Properties predicted by machine learning for possibly hypothetical materials.

With ML-r2SCAN+rVV10, we obtain for F-43m NbFeSb(110) on Fm-3m GeTe(110) (remark: this method failed a lab check) a work of interfacial separation of 2.14 J/m^2.
With ML-r2SCAN+rVV10, we obtain for As$_{2}$Te$_{3}$(001)/CuInSe$_{2}$(101) (remark: this method failed a lab check) a work of interfacial separation of 0.33 J/m^2.
Calculations on ThOTe(001)/cubic C(110), coincidence cell 3 with ML-r2SCAN+rVV10 (remark: this method failed a lab check) yield a work of interfacial separation of 0.68 J/m^2.
With ML-r2SCAN+rVV10, we obtain for Pm-3m BaSnO3(100) on Cm B4C(010), fit 2 (remark: this method failed a lab check) a work of interfacial separation of 3.18 J/m^2.